compound & symmetry & method & predicted band gap [eV] \\
\hline
YFeMo2 & Cmcm & ML-r2SCAN & 0.00 \\
orthorhombic SnBr2·8H2O & Cmce, No. 64 & ML-r²SCAN+rVV10 & 3.90 \\